All values below are estimates from a machine-learned model of what the named method would give, not calculations or measurements. Some random noise has been added.

The interface segregation energy for a single Co interstitial at the Si(110) face beneath a layer of Mo2C (remark: an idealized interface), according to estimated r²SCAN, is -1.95 eV.
[estimated r²SCAN] The segregation energy (final minus initial energy as the dopant leaves the semiconductor interior for the best interface site) for one Ag atom in an interstitial position at the amorphous ScTaO4/SiGe(001) interface (remark: an idealized interface; a learned potential made the glass) is -1.9 eV.
Going by estimated r²SCAN, the segregation energy per atom (most stable interface position minus a position inside the semiconductor) for the Cu interstitial at the interface between Ni3Ge and Si(110) (remark: an idealized interface) should be -1.43 eV.
The estimated r²SCAN dopant segregation energy (positive if the dopant prefers the semiconductor interior to every interface site) for Au at an interstitial site at the junction of Tl and SiGe(001) (remark: an idealized interface) is -2.7 eV.
According to estimated r²SCAN, the segregation energy (final minus initial energy as the dopant leaves the semiconductor interior for the best interface site) for one Co atom in an interstitial position at the buried interface of VGe2 (CrSi2 type)-covered Si(110) (remark: an idealized interface) equals -2.67 eV.
